## Sc6P5(20-1) slab in C2/m
ML-PBEsol results
vacuum work function: 3.8 eV

## CsKTe3P2S6 in P-1
ML-HSE06 results
estimated band gap Eg: 2.2 eV

## SiO2/HfO2 (amorphous, oxide dipole layer with Zr/Ta = 75/25)
ML-r²SCAN results
remark: a learned potential made the glass; this method failed a lab check; the HfO2 is largely crystalline
shift in threshold voltage: -0.10 V

## Ti5FeCrBi in Amm2
ML-r²SCAN results
bulk elastic modulus: 101 GPa

## β-Ga2O3–β-Al1.5Ga0.5O3 heterointerface, (−201) orientation, at the in-plane lattice constant of β-Ga2O3
an ML model of a dielectric-dependent hybrid with spin–orbit coupling results
remark: this method failed a lab check
valence-band offset (first layer minus the second layer): 0.4 eV

## P21/c MoO2(010) on I4/m Hf5Te4(110), fit 2
ML-r²SCAN+rVV10 results
remark: this method failed a lab check
work of interfacial separation: 1.4 J/m^2

## amorphous Si96Zr4 oxynitride with 8% N
ML-r²SCAN results
remark: a learned potential made the glass
static dielectric constant: 4.4

## amorphous Sr90Li10 oxide
ML-r²SCAN+rVV10 results
remark: a learned potential made the glass
ρ: 4.3 g/cm^3

## Pnna BiTaO4(010) on Pnma LaBO3(100)
ML-r²SCAN+rVV10 with HSE06 band edges results
valence-band offset (film minus the substrate): 0.5 eV

## LaInSe3 in Cmc21
ML-r²SCAN results
electronic contribution to the dielectric constant from r2SCAN: 7.0

## Tl impurity in Pt at T = 450 K
ML-r²SCAN results
free energy of solute segregation to grain boundaries: -0.5 eV

## YFe3Cu2(11-21) slab in P6/mmm
ML-r²SCAN results
vacuum work function: 3.9 eV